Compound & Space group & Theory & Hole effective mass along the c axis [m0] \\
\hline
K$_3$Ca$_3$Ga$_4$As$_3$O$_{18}$ & P2$_1$/m & ML-r²SCAN & 9.9 \\
Na$_2$KInCl$_6$ & R3 & ML-r²SCAN+rVV10 & 18.6 \\
KTiMn2F9 & P1 & ML-r²SCAN+U & 12.6 \\
Np$_2$Tl$_3$Sn$_3$Sb$_6$S$_{16}$ & P1 & ML-r²SCAN+rVV10 & 2.89 \\
Ag3ReO5 & P3121 & ML-r²SCAN & 6.6 \\
Fe$_4$BiSbBr$_8$F$_8$ & C2/m & ML-r²SCAN+U+rVV10 & 9.7 \\
Mg$_4$TeSe$_2$S & R3m & ML-r²SCAN & 18.7 \\
Rb$_{10}$Th$_2$U$_3$Ni$_{15}$S$_{30}$ & P1 & ML-r²SCAN & 11.5 \\
NaKMg$_2$P$_2$ & P4mm & ML-r²SCAN+rVV10 & 7.1 \\
Ho$_6$TaNbO$_{14}$ & Imm2 & ML-r²SCAN & 5.2 \\
MnGeF$_4$ & Pmn2$_1$ & ML-r²SCAN+U & 3.5 \\
AgFe(SO$_4$)$_2$ & R-3 & ML-r²SCAN+U & 10.6 \\
Y$_{12}$Sn$_4$Au$_4$Se$_7$S$_{21}$ & P6$_3$ & ML-r²SCAN+rVV10 & 1.99 \\
BaSrAg$_2$As$_2$ & P-3m1 & ML-r²SCAN+rVV10 & 0.98 \\
MnFe$_3$Cu$_2$S$_3$O$_9$ & P4$_2$/mnm & ML-r²SCAN & 6.4 \\
Na2TlBr3 & Pmc21 & ML-r²SCAN+rVV10 & 1.27 \\
Dy$_3$Bi$_3$Br$_2$Cl$_4$O$_6$ & P-1 & ML-r²SCAN+rVV10 & 3.0 \\
Ba$_6$As$_3$Br$_2$Cl & P-3m1 & ML-r²SCAN+rVV10 & 11.3 \\
K$_3$Na$_3$P$_2$O$_8$ & C2 & ML-r²SCAN & 10.6 \\
Cs$_{2}$H$_{9}$Mn & P-62m, hexagonal & ML-r²SCAN & 9.2 \\
ThZrO$_4$ & I4$_1$/a & ML-r²SCAN & 2.50 \\
Bi$_2$MnF$_{12}$ & P1 & ML-r²SCAN+U & 10.7 \\
TbBi$_2$O$_4$Cl & P4/mmm & ML-r²SCAN & 1.17 \\
CsYTe$_3$O$_8$ & R-3 & ML-r²SCAN & 5.6 \\
BeGeN$_2$ & I-42d & ML-r²SCAN & 0.88 \\
CsVF6 & R-3m & ML-r²SCAN & 8.0 \\
F$_{12}$Ga$_{3}$K$_{2}$Rb & R-3m, rhombohedral & ML-r²SCAN & 17.9 \\
Sr$_3$Cr$_2$Si$_4$O$_{14}$ & P1 & ML-r²SCAN+U & 8.2 \\
Pu$_4$Mn$_2$O$_7$ & Cmce & ML-r²SCAN+U & 8.2 \\
La$_3$OsO$_7$ & Cmcm & ML-r²SCAN & 7.1 \\
Ag2HgTeBr2 & Cmc21 & ML-r²SCAN & 2.15 \\
Li$_2$NbVO$_6$ & P-1 & ML-r²SCAN & 4.7 \\